1. C9H14BrN3O3 (space group P21): ML-r2SCAN+rVV10 CBM effective mass 9.0 m_e
2. Zr5Ga3Cu4Sn (space group P-6m2, no. 187): ML-r2SCAN estimated band gap E_g 0.00 eV
3. Re2PF13 (space group P21/m): ML-r2SCAN+rVV10 formation energy from the elements -2.55 eV per atom
4. MgBr2 (0001) (P-3m1)/Al2O3 (0001) (R-3c) stack: ML-r2SCAN+rVV10 with HSE06 band edges hole barrier from MgBr2 into Al2O3 -0.75 eV
5. film of Ru (0001) on LiYF4 (112): ML-r2SCAN+rVV10 (remark: this method failed a lab check) work of separation (WoS) 0.62 J/m2
6. bcc Hf, dilute Si impurity: ML-r2SCAN E_sol relative to the pure solute element -0.58 eV
7. ordered CsIn0.25Ga0.75Se2 (space group C2, no. 5): ML-HSE06 estimated band gap E_g 3.09 eV
8. amorphous Si91W5B4 oxynitride with 15% N: ML-r2SCAN (remark: a learned potential made the glass) static dielectric constant ε_0 4.60